Approximate values: calculated results with some random noise added.

With exchange and correlation described by approximate HSE, the pairing energy ((V<sub>O</sub>–V<sub>O</sub>)<sup>2-</sup> formed from V<sub>O</sub><sup>-</sup> + V<sub>O</sub><sup>-</sup>, isolated defects minus complex) for the V<sub>O</sub>-V<sub>O</sub> complex in hafnium oxide (Pca2<sub>1</sub>) is about 0.42 eV.
[approximate HSE] The metastable (-/2-) CTL above the VBM for B on Si's site next to Si on N's site in β-Si3N4 (P63/m) (remark: B_Si–Si_N(-2) can rearrange into a lower defect; B_Si–Si_N can rearrange into a lower defect) is about 3.81 eV.
If approximate HSE is used for the Cd<sub>Ga</sub>-N<sub>P</sub> complex in gallium phosphide, the resulting pairing energy (neutral pair from neutral constituents, isolated defects minus complex) is about 0.50 eV.
For reference, the approximate r²SCAN (2-/4-) CTL above the VBM for the Ge<sub>La</sub>-V<sub>La</sub> complex in A-type lanthanum oxide (remark: the host may rearrange around Ge_La–v_La(-4); Ge_La–v_La(-4) may not be converged; Ge_La–v_La can rearrange into a lower defect) is 3.15 eV.
Approximate r²SCAN predicts the energy of partitioning from GaAs into Al<sub>0.5</sub>Ga<sub>0.5</sub>As for the Zn-for-Al or Zn-for-Ga substitution at the heterointerface of Al<sub>0.5</sub>Ga<sub>0.5</sub>As on (001)-oriented GaAs (2D concentration of 1.56×10¹⁴ atoms per cm²) to be 0.19 eV.
With approximate r²SCAN, the (2+/0) CTL above the VBM for the C<sub>Si</sub>-O<sub>i</sub> complex in beta-silicon nitride (remark: C_Si–O_i(+2) can rearrange into a lower defect; C_Si–O_i(0) can rearrange into a lower defect; C_Si–O_i can rearrange into a lower defect; the host may rearrange around C_Si–O_i(+2)) is about -0.49 eV.
If approximate r²SCAN is used for the C<sub>N</sub>-Hf<sub>Si</sub> complex in β-silicon nitride, the resulting lowest calculated energy vs. the NN pair (charge -1, separation 3.38 Å) is about -0.51 eV.
As for the F<sub>O</sub>-F<sub>O</sub> complex in zircon-type hafnium silicate (remark: F_O–F_O(0) has rearranged away from the named sites; the host may rearrange around F_O–F_O(0)), the (2+/0) CTL above the VBM with approximate r²SCAN comes out at 3.66 eV.
With the approximate HSE functional, the segregation energy from bulk Si for C in place of Ge or Si at the interface of Si on Si0.75Ge0.25(001) (1.66×10¹⁴ per cm²) (remark: the alloy is an ordered stand-in) works out to about -0.04 eV.
